Surrogate-model predictions

| crystal | theory | remark | work of separation [J m⁻²] |
|---|---|---|---|
| Fd-3m Si(110) on Pm-3m KMgF3(110) | ML-estimated r²SCAN+rVV10 | - | 0.88 |
| Pa(101) on Ti3InN(111) | ML-estimated r²SCAN+rVV10 | - | 3.49 |
| P6222 NbSi2(0001) on P63/mmc Zr(0001) | ML-estimated r²SCAN+rVV10 | - | 4.18 |
| TiAl3(112) on Nb3Pt(110) | ML-estimated r²SCAN+rVV10 | - | 3.9 |
| FeAl3Si2(100) on Na(110) | ML-estimated r²SCAN+rVV10 | - | 1.05 |
| Cr(110) on ZrSi(111) (FeB structure) | ML-estimated r²SCAN+rVV10 | this method has passed no lab check, and failed one on pairs that react | 3.43 |
| P63mc GaN(10-10) on Fm-3m Ar(100) | ML-estimated r²SCAN+rVV10 | - | 0.18 |
| Pm-3m LaB6(111) on C2/m MnPS3(001) | ML-estimated r²SCAN+rVV10 | this method failed a lab check: work of separation | 0.52 |
| Lu(10-11) on BaMg2Sb2(0001) | ML-estimated r²SCAN+rVV10 | this method failed a lab check: work of separation | 1.6 |
| α-W(100) on NaYS2(10-11) | ML-estimated r²SCAN+rVV10 | this method failed a lab check: work of separation | 1.55 |
| Cu2HgSiS4(010) on SrCuAs(0001) | ML-estimated r²SCAN+rVV10 | - | 0.96 |
| Pmmn RuB2(100) on I41/amd YSi2(103) | ML-estimated r²SCAN+rVV10 | - | 2.61 |
| NbAu2(10-10) on ZnIn2Te4(100) | ML-estimated r²SCAN+rVV10 | this method failed a lab check: work of separation | 1.88 |
| TmMg(100) on AuZn(111) | ML-estimated r²SCAN+rVV10 | - | 3.41 |
| Mo(100) on RuO2(100) | ML-estimated r²SCAN+rVV10 | - | 4.03 |
| Fm-3m Rb2PtCl6(110) on P42/mnm RuIn3(101) | ML-estimated r²SCAN+rVV10 | - | 1.1 |